A machine-learned model estimated all of the following values to approximate the stated functional; they are not calculations or measurements. Some random noise has been added.

[estimated HSE06] The pairwise binding energy for Nb occupying one Ge site and In occupying one Ge site in adjacent positions in the SiGe, ordered as zinc blende (the real alloy is random) lattice (remark: all defects neutral) is 0.9 eV.
With exchange and correlation described by estimated HSE06, the neutral-pair binding energy for a single Au atom replacing Si directly beside an interstitial Cu atom in Si (Fd-3m) is 1.2 eV.
The estimated r2SCAN prediction for the relaxed adhesion energy (work per area to split the interface, minimized over which surface keeps the impurity) of Cr(110) on Zr-ended SrZrO3(101) (orthorhombic perovskite structure) with 10.4 atoms of H per square nanometre where the two meet (remark: not checked against measurements) is 0.7 J/m2.
In the case of one vanadium atom in an interstitial position at the junction of Sc5Si3 and Ge(001) (remark: an idealized interface), the segregation energy from estimated r2SCAN is -3.0 eV.
In the case of the 1NN complex of Sc occupying one Ca site with a vacancy on the F sublattice in CaF2 (Fm-3m), the pair dissociation energy (energy needed to split the neutral pair into isolated neutral defects) from estimated HSE06 is 0.01 eV.
With the estimated HSE06 functional, the pairing energy (isolated neutral defects minus neutral pair, positive if bound) for Ru substituting for Sr with interstitial Ti as its nearest neighbour in tetragonal SrTiO3 works out to 4.3 eV.
At the estimated HSE06 level, the binding energy (energy released when two neutral defects form a neutral pair) for a defect pair in zinc-blende GaAs with interstitial Pd next to an interstitial W atom is 0.7 eV.
[estimated r2SCAN+rVV10] The work of separation for SiO2(111) (α-cristobalite structure) coated with W(110), with C at 10.5 atoms per nm² at the boundary (remark: this method failed a lab check: a work of adhesion's change between two substrates) is 1.3 J/m².
